# ML estimates for real and hypothetical materials (not calculations)

Calculations on Ta₃Ag₂P₅Pd₃Pt₂ [P312] with ML-r²SCAN yield a reflectivity for light of wavelength 550 nm of 48.4 %. With ML-r²SCAN, we obtain for UNiAl [P6̄2m] a reflectivity for light of wavelength 550 nm of 56.4 %. With ML-r2SCAN+rVV10, we obtain for Ag2PbBi2 [P21/m] a reflectivity for light of wavelength 550 nm of 69.2 %. Calculations on AlNiCe [P6̄2m] with ML-r²SCAN yield a reflectivity for light of wavelength 550 nm of 55.1 %. Calculations on ZnMn₂V [P4/mmm] with ML-r²SCAN yield a reflectivity for light of wavelength 550 nm of 50.9 %. With ML-r²SCAN, we obtain for Pt₇Mo₃Ho [Pnma] a reflectivity for light of wavelength 550 nm of 59.9 %. With ML-r²SCAN, we obtain for Zn₅Pd₄Ag [P4/mmm] a reflectivity for light of wavelength 550 nm of 61.5 %. With ML-r²SCAN, we obtain for Ga₂Cu₄La₃ [C2/m] a reflectivity for light of wavelength 550 nm of 57.4 %. Calculations on Rh₆AgIn₉Zn₂Y₆ [P4mm] with ML-r²SCAN yield a reflectivity for light of wavelength 550 nm of 50.4 %. With ML-r²SCAN, we obtain for In₈Bi₃Sb₉Pd₃Rh [P6₃/mmc] a reflectivity for light of wavelength 550 nm of 66.4 %. With ML-r²SCAN, we obtain for PtRh₅W₂ [Amm2] a reflectivity for light of wavelength 550 nm of 63.2 %. With ML-r²SCAN, we obtain for Sn₄GaTi₃Sr₂ [C2/m] a reflectivity for light of wavelength 550 nm of 47.6 %.